Approximate values: calculated results with some random noise added.

Next is migration of the Si interstitial in zinc telluride (neutral), where approximate DFT-HSE06 puts the Em (3D) at 0.66 eV.
Turning to vacancy-mediated Zr diffusion on the Ti sublattice in anatase titanium(IV) oxide (I4₁/amd, -4 charge state) (remark: The r2SCAN search in 96 sites also met a path whose top is at only about 2.0 eV), the approximate DFT-HSE06 Em (3D) amounts to 2.58 eV.
In the case of Cl migration by the interstitial mechanism in WS2 (P63/mmc, bulk 2H, charge +1), the migration energy barrier Em parallel to the (0 0 1) plane from approximate DFT-r2SCAN is about 0.03 eV.
The migration energy barrier Em parallel to the (0 0 1) plane for migration of the B interstitial in WC-type tantalum(III) nitride (P6̄m2), according to approximate DFT-r2SCAN, is about 0.74 eV.
